Sr3Ac2UN6 (C2/m)
functional: ML-DFT (r2SCAN)
estimated band gap: 1.28 eV

Ti4MnTe8 (C2/m, monoclinic)
functional: ML-r²SCAN+rVV10
estimated band gap: 0.00 eV